These calculated values have been blurred a little, so none is exact

approximate HSE06 run on rock-salt MgO, Al on the Mg sublattice and Sc occupying one Mg site side by side (remark: at or just beyond a band edge in HSE06) finished: transition level for +1/0 relative to the VBM = 6.67 eV
approximate HSE06 run on bixbyite In2O3 (Ia-3), extra, interstitial hydrogen atom beside zinc substituting for indium finished: Fermi-level-dependent binding energy at mid-gap = 0.46 eV
approximate HSE06 run on β-Si3N4 (P63/m), nearest-neighbour configuration of Mg at a site normally held by Si and Ge at a site normally held by Si finished: charge transition level (0/-1) below the conduction band minimum = 4.85 eV
approximate r2SCAN run on Al2O3, S_O–V_O pair, q = 0, corundum (remark: At the highest saddle the closed shell isn't the lowest electronic state) finished: energy barrier for diffusion (excluding formation) (within the (0 0 1) plane) = 4.7 eV